Estimates from a network trained on simulations (not first-principles results).

Pb6PtIr2O12Cl2 (space group P-1) (temp. 300 K) was studied in ML-r²SCAN, where its isotopically pure lattice thermal conductivity equals 1.16 W/(m K).
Within ML-HSE, Sc7Hf (space group Immm) is found to have a predicted band gap of 0.00 eV.
a Li3NbCu2B6S6O7(110) slab (space group C2/c) (from the bulk band edges) was studied in ML-r²SCAN, where its ionization energy equals 4.94 eV.
Within ML-r2SCAN+rVV10, amorphous Si82Mg9Y9 oxide (remark: a learned potential made the glass) is found to have a formation energy of -3.04 eV/atom.
Within ML-r²SCAN, non-crystalline 85.1SiO2–10.9Sc2O3–4La2O3 (mol%) (remark: a learned potential made the glass) is found to have a predicted gap with tail states of 4.41 eV.
a NdMg(OH)4·H2O(100) slab (space group P2/c) (from the bulk band edges) was studied in ML-HSE (remark: 4f levels left out), where its ionization energy equals 6.12 eV.
Mg(TaO3)2·4H2O (space group P2_1/c) was studied in ML-r2SCAN+rVV10, where its hole mass equals 7.9 m_e.
Ca6CoN5 (space group P1) was studied in ML-r²SCAN, where its electronic permittivity equals 6.43.
Within ML-r2SCAN+rVV10, amorphous Sn52Te32Ge16 oxide (remark: a learned potential made the glass) is found to have a density of 5.78 g/cm³.
Within ML-r2SCAN+rVV10, C7H11N3O2S (space group P-1) is found to have a mean electron mass of 5.7 m_e.
non-crystalline Ge41Si11As10Te38 was studied in an ML model of a learned potential, where its density equals 4.95 g/cm³.
Within ML-r²SCAN, D022 CrNi3 is found to have a phonon-limited resistivity at 300 K of 20.2 μΩ cm.
GaAs/In0.375Ga0.625As0.5625Sb0.4375 on GaAs(001) was studied in ML-HSE06 with spin–orbit coupling (remark: this method failed a lab check), where its electron barrier from the first layer into the second equals -0.09 eV.
SrCaBe2CoPt (space group P2_13) was studied in ML-PBEsol with spin–orbit coupling, where its phonon-limited resistivity at 300 K equals 45.9 μΩ cm.
monolayer GaS on TaN(110) was studied in ML-r2SCAN+rVV10 with HSE06 band edges (remark: this method failed a lab check), where its electron barrier equals 1.17 eV.
Within ML-r²SCAN, a Ca3Ag4Si3(120) slab (space group Pmc2_1) is found to have a surface energy of 0.92 J/m2.
Within ML-r2SCAN+rVV10, Y(0001) on Si-ended Mo3Si(110) (A15 structure) (remark: this method failed a lab check) is found to have a work of separation of 3.23 J/m².
ML GaTe on a Cd(10-10) electrode was studied in ML-r2SCAN+rVV10 with HSE06 band edges (remark: this method failed a lab check), where its electron barrier equals 0.53 eV.
Hf in dilute solid solution in bcc Nb was studied in ML-r²SCAN, where its heat of solution from its element equals 0.28 eV.
amorphous SiO2/HfO2 with a mixed-oxide dipole layer (75% Ce, 25% Nb) was studied in ML-r²SCAN (remark: a learned potential made the glass; this method failed a lab check; the HfO2 is largely crystalline), where its threshold shift equals -0.467 V.
a BeGa2SiAs4(110) slab (space group I-42m) was studied in ML-r²SCAN, where its ionization energy equals 5.34 eV.
Al2Ni6RhO9F3 (space group P4/nmm) was studied in ML-r²SCAN, where its hole mass equals 2.70 m_e.
Within ML-HSE, K2Zn(SO4)2 (space group P2_1) is found to have an electronic permittivity of 2.23.
Within ML-r2SCAN+rVV10 on a learned potential's paths, Ag migration by the interstitial mechanism in AgMg2CoSe4 (space group I-42m) (charge: 1, path: the easiest) is found to have a migration barrier of 0.15 eV.
W(110) on a rock salt-structured MgO(110) substrate was studied in ML-r2SCAN+rVV10 (remark: this method failed a lab check), where its work of separation equals 2.25 J/m².
Within ML-r²SCAN, the Si(100)/EuSi2 interface, with interfacial W is found to have an interface energy of 1.31 J/m².
crystalline Zr3AlN4 on amorphous Al2O3 was studied in ML-r²SCAN (remark: a learned potential made the glass), where its unrelaxed work of separation equals 1.90 J/m².
Within ML-r²SCAN, non-crystalline Si21As23Ge9Te47 (remark: a learned potential made the glass) is found to have a static dielectric constant of 14.8.
amorphous As54Sr37La9 oxynitride with 30% N was studied in an ML model of a learned potential, where its density equals 4.48 g/cm³.
Within ML-r2SCAN+rVV10 with HSE06 band edges, ML antimonene on a ZrN(100) electrode (remark: this method failed a lab check) is found to have an electron barrier of 0.52 eV.
a ThZn2(10-10) slab (space group P6/mmm) was studied in ML-r2SCAN+rVV10, where its work function equals 4.25 eV.
Within ML-r²SCAN, the (100) surface of PoCuTiSe3 (space group Pnma) is found to have an adsorption energy of N by r2SCAN of 1.23 eV.